Surrogate-model predictions

1. Ta2C(10-10) on a Ti5Si4(001) substrate: ML-predicted r²SCAN+rVV10 work of separation per unit area 5.16 J/m2
2. rutile-structured SnO2(110)–Os(0001) interface: ML-predicted r²SCAN+rVV10 (remark: this method failed a lab check: a work of adhesion's change between two substrates) interface separation energy 2.03 J/m2
3. Hf(0001) on BaF2(111) (fluorite structure): ML-predicted r²SCAN+rVV10 (remark: this method failed a lab check: a work of adhesion's change between two substrates) interface separation energy 0.84 J/m2
4. CuGaSe2(110) on a Sr2Nb2O7(010) substrate: ML-predicted r²SCAN+rVV10 work of separation per unit area 0.74 J/m2
5. Gd2BiO2(001) on a ZrS(001) substrate: ML-predicted r²SCAN+rVV10 work of separation per unit area 1.66 J/m2
6. LaRh(111) on an YSi(010) substrate: ML-predicted r²SCAN+rVV10 work of separation per unit area 1.79 J/m2
7. GaP(100) on a BiO2(100) substrate: ML-predicted r²SCAN+rVV10 work of separation per unit area 3.95 J/m2
8. Ni(111) on a Cs2SnCl6(111) substrate: ML-predicted r²SCAN+rVV10 (remark: this method failed a lab check: work of separation) work of separation per unit area 0.88 J/m2
9. Pm-3m SrTl(110) on Fm-3m CsF(100): ML-predicted r²SCAN+rVV10 (remark: this method failed a lab check: work of separation) work of separation per unit area 0.45 J/m2
10. C40-structured TaSi2(11−21)–Cr(110) interface: ML-predicted r²SCAN+rVV10 (remark: this method has passed no lab check, and failed one on pairs that react) interface separation energy 4.24 J/m2
11. P-3m1 Ta2C(10-10) on P63/mmc Pt2B(10-10): ML-predicted r²SCAN+rVV10 work of separation per unit area 5.46 J/m2
12. monoclinic tungsten trioxide-structured WO3(001)–Sc(0001) interface: ML-predicted r²SCAN+rVV10 (remark: this method failed a lab check: a work of adhesion's change between two substrates) interface separation energy 4.02 J/m2
13. Sb(0001) on a Sr2TiO4(001) substrate: ML-predicted r²SCAN+rVV10 (remark: this method failed a lab check: work of separation) work of separation per unit area 0.37 J/m2
14. YAlO3(100) on an InSe(0001) (P-6m2) substrate: ML-predicted r²SCAN+rVV10 work of separation per unit area 0.33 J/m2
15. MgCu2(111) on a ZnCr2O4(100) substrate: ML-predicted r²SCAN+rVV10 (remark: this method failed a lab check: work of separation) work of separation per unit area 2.75 J/m2
16. PdGa(110) on a Ni3Sn4(20-1) substrate: ML-predicted r²SCAN+rVV10 work of separation per unit area 2.51 J/m2